Estimates, from a fitted model

Columns: ML-estimated thermal conductivity λ [W/(cm K)]; ML-estimated formation enthalpy per atom [eV/atom]; ML-estimated maximum zone-centre phonon frequency [cm⁻¹]; ML-estimated bulk modulus K [GPa]
Y2Si1.98Ge0.02O7, 0.053 -3.58 1054 154
Zr0.26Hf0.74C0.87, 0.34 -1.09 618 228
Br8Cs2Mn2Zn, 0.0050 -1.51 237 12.7
SiSnN2, 0.12 -0.61 946 122
Ta2ZnS6, 0.035 -1.02 417 43.1
Ca5MgS6, 0.065 -2.35 314 64
Na2Ag8Se5, 0.0030 -0.37 199 45.4
F2O5SrTeW, 0.010 -2.43 964 46.4
Mn4Sb8Ti6Tm15, 0.018 -0.72 242 76
Y0.99Nd0.01VO4, 0.09 -3.20 888 132
GaOS2Sb, 0.018 -0.97 689 29.1
Eu2Er2Lu2Si6O21, 0.041 -3.51 1061 148
Ga0.1TePb0.9, 0.012 -0.36 53.8 38.9
Ca4ErFe3O10, 0.038 -2.76 712 141
KRhSb, 0.15 -0.47 254 28.1
R-3m CsPrSe2, 0.016 -1.99 166 35.6